At the ML-DFT-r2SCAN level, Au3Li3Nb2Te8 in R3m (temperature: 300) shows a directionally averaged lattice thermal conductivity κl at 300 K for a monoisotopic composition (Peierls–Boltzmann equation, r2SCAN) of 1.3 W/(m K).